Rough figures, taken from calculations and perturbed at random

formula; symmetry; case; functional; remark; result
monoclinic Ga2O3; -; Zn substituting for Ga adjacent to Zn substituting for Ga; approximate DFT-HSE06; -; binding energy (positive if they attract) (Zn_Ga(0) + Zn_Ga(0) → Zn_Ga–Zn_Ga(0)) 0.58 eV
3C-SiC; F-43m; B substituting for C adjacent to B substituting for C; approximate DFT-HSE06; -; binding energy (positive if they attract) (Fermi level at mid-gap) 0.21 eV
monoclinic ordered Hf0.5Zr0.5O2; Pc; Ga substituting for Hf adjacent to Sc substituting for Hf, atomically ordered alloy; approximate DFT-HSE06; "Ga_Hf–Sc_Hf(-4) can rearrange into a lower defect; some electrons of Ga_Hf–Sc_Hf(-4) may be the host's own; the host may rearrange around Ga_Hf–Sc_Hf(-4)"; transition level above valence band (-2/-4) 5.43 eV
monoclinic HfO2; P21/c; Mg on Hf's site next to interstitial Li; approximate DFT-HSE06; the host may rearrange around Mg_Hf–Li_i(+1); transition level below conduction band (+1/-1) 4.57 eV
rhombohedral Al2O3; R-3c; Sb_i diffusion, corundum, 5+ charge state; approximate DFT-r2SCAN; In r2SCAN a form with the displaced host atom further from the guest, or the host further rearranged, lies up to 0.7 eV below the lowest compact form; migration barrier (in all three dimensions) 4.84 eV